Machine-learning estimates, not calculations

[ML-DFT-HSE06] 4H-SiC, pair made of Si-site S and Si-site Ga: binding energy of the complex for EF at the CBM (positive if bound) = 0.21 eV
[surrogate DFT-HSE06] ZnO, pair made of O-site S and Zn-site Ca: binding energy of the complex for neutral defects (positive if bound) = -0.3 eV
[estimated DFT-HSE06] β-Ga2O3 (C2/m), N on O's site next to interstitial F: binding energy of the complex for Fermi level at the host's own trapped hole's level (positive if bound) = 1.21 eV
[estimated DFT-HSE06] 2H-WS2 (P63/mmc, no. 194), pair made of W-site Ti and W-site Al: binding energy of the complex for (Al_W-Ti_W) (q = -3) from Al_W (q = -2) + Ti_W (q = -1) (positive if bound) = -0.54 eV
[ML-DFT-HSE06] zinc-blende ZnS (F-43m), Ge on Zn's site next to interstitial Li: binding energy of the complex for (Ge_Zn-Li_i) (q = +3) from Ge_Zn (q = +2) + Li_i (q = +1) (positive if bound) = -0.85 eV
[ML-estimated DFT-HSE06] GaAs, pair made of Ga-site Mn and Ga-site Mg: binding energy of the complex for (Mg_Ga-Mn_Ga) (q = -1) from Mg_Ga (q = -1) + Mn_Ga (q = 0) (positive if bound) = 0.08 eV
[estimated DFT-HSE06] o-HfO2 (Pca21, no. 29), pair made of a Co interstitial and O-site C: binding energy of the complex for (C_O-Co_i) (q = +8) from C_O (q = +6) + Co_i (q = +2) (positive if bound) = -1.88 eV
[ML-estimated DFT-HSE06] wurtzite AlN (P63mc), Mg on Al's site next to interstitial Fe: binding energy of the complex for neutral defects (positive if bound) = 3.68 eV
[ML-DFT-HSE06] CdTe, pair made of a F interstitial and Te-site N: binding energy of the complex for (N_Te-F_i) (q = -2) from N_Te (q = -1) + F_i (q = -1) (positive if bound) = -0.2 eV
[surrogate DFT-HSE06] BN (F-43m), Be on B's site next to Cu on B's site: binding energy of the complex for (Be_B-Cu_B) (q = +1) from Be_B (q = -1) + Cu_B (q = +1) + h⁺ (positive if bound) = 0.89 eV
[ML-predicted DFT-HSE06] bixbyite In2O3 (Ia-3, no. 206), pair made of a Li interstitial and O-site C: binding energy of the complex for EF at the CBM (positive if bound) = 0.14 eV
[surrogate DFT-HSE06] rutile GeO2 (P42/mnm), As on Ge's site next to Li on Ge's site: binding energy of the complex for (As_Ge-Li_Ge) (q = +1) from As_Ge (q = +1) + Li_Ge (q = 0) (positive if bound) = 0.59 eV